Formula & Symmetry & Functional & Heat of formation [eV/atom] \\
\hline
GeSb3Se6 & R3 & ML-DFT-r2SCAN & -0.17 \\